Estimates from a network trained on simulations for possibly hypothetical materials (not first-principles results)

Calculations on Al2AsGa2P2Sb in No. 1 with ML-DFT-HSE06 yield an estimated band gap of 1.73 eV.
With ML-DFT-r2SCAN, we obtain for Ba3C3N3Rh in No. 176 a mean lattice thermal conductivity with one isotope of each element at 300 K by the Boltzmann equation in r2SCAN of 1.88 W/(m K).
Calculations on neutral V_Sc in zinc scandium selenide ZnScSe2 in No. 160 (Sc-rich) with ML-r²SCAN+rVV10 yield a formation energy of 1.26 eV.
With ML-r²SCAN+rVV10, we obtain for the (001) surface of SbOH3 in P-1 (from the bulk band edges) an ionization energy of 5.37 eV.
With ML-DFT-PBEsol, we obtain for Ba8Mg17Zn2 intermetallic in No. 14 a shear modulus of 11.0 GPa.
Calculations on LiC (011)/Li2CN2 (101) with ML-r²SCAN+rVV10 with HSE06 band edges yield a valence offset (film less substrate) of -0.98 eV.
Calculations on N_Ga in Ac3B3GaN7 in No. 61 with ML-DD-RSH-CAM (remark: further charges may be stable) yield a transition level above valence band (+1/0) of 1.78 eV.
Calculations on the hafnium palladium telluride HfPd6Te in No. 123 with ML-DFT-r2SCAN yield a plasma frequency of 3.57 eV.
With ML-DFT-r2SCAN, we obtain for the rubidium lead fluoride Rb2PbF4 in No. 55 an electronic permittivity by r2SCAN of 2.39.
Calculations on TiSe2 (0001) deposited on GaSb (100) with ML-r²SCAN+rVV10 with HSE06 band edges (remark: this method failed a lab check) yield an electron barrier of 0.85 eV.
Calculations on NiAl (110)/MgO (110) (rock salt structure) with ML-r²SCAN+rVV10 (remark: this method failed a lab check) yield a work of separation of 1.98 J/m².
With ML-r²SCAN+rVV10 with HSE06 band edges, we obtain for 1L-WSi2N4/NbC (100) (remark: this method failed a lab check) an electron barrier of 0.48 eV.
Calculations on the manganese indium cobalt fluoride MnIn2Co5F22 in No. 2 with ML-r²SCAN+U and HSE06 yield a static dielectric constant of 6.8.
Calculations on Mn2Se3Te in No. 6 with ML-DFT-HSE06 yield an estimated band gap of 0.00 eV.
Calculations on the (3 3 -1) face of BiCl7O20Sr22 in No. 9 with ML-r²SCAN+U yield an ionization energy of 3.66 eV.
With ML-HSE06 with spin–orbit coupling, we obtain for an In0.75Ga0.25As0.1875P0.8125/GaAs0.9375Sb0.0625 heterostructure, (001) orientation, at the in-plane lattice constant of In0.555Ga0.445As (remark: this method failed a lab check) an electron barrier from the first layer into the second of -0.11 eV.